README: all listed values are machine-learned estimates of what the stated method would give and should not be cited as calculations or measurements. Some random noise has been added.

Applied to one zirconium atom in an interstitial position at the plane of contact between Ni₃Ge (Cu3Au type) and Ge (110) (remark: an idealized interface), estimated r²SCAN gives the energy of segregation (dopant at the optimal interface site minus dopant in the semiconductor) as -3.18 eV.
Method: estimated r²SCAN; property: separation energy per unit area (after relaxation, impurity kept on the side that minimizes the energy); structure: the interface between Pt₃Sn (111) and rhombohedral trifluoride-type AlF₃ (011̄2) containing 3.5e14 atoms/cm² of chlorine (remark: not checked against measurements); value: about 0.19 J/m2.
Using estimated HSE, we find that the trap binding energy (last interstitial only, all species neutral, positive if trapped) for diamond cubic Si (Fd-3m) containing an interstitial scandium atom attached to a cluster of two Mg substituted next to a vacancy is 2.9 eV.
Question: For an extra molybdenum atom between lattice sites at the interface of Ta₃Sn on Si (110) (remark: an idealized interface), what is the interfacial dopant segregation energy in estimated r²SCAN? Answer: -3.1 eV.
In this work, the interstitial trapping energy (energy before capture minus energy after, neutral charge states throughout) for the zirconium interstitial added to a cluster of three N substituted next to a vacancy in Ge at the estimated HSE level is about 4.0 eV.
For a C–C defect pair (C_{N}–C_{i}) in c-BN, the binding energy (positive if they attract) (between neutral defects) expected from estimated HSE is 2.72 eV.
In the estimated HSE description of a Sb-for-Al substitution paired with an interstitial Cl atom in alpha-aluminium oxide, the binding energy (positive if they attract) (between neutral defects) is 5.90 eV.
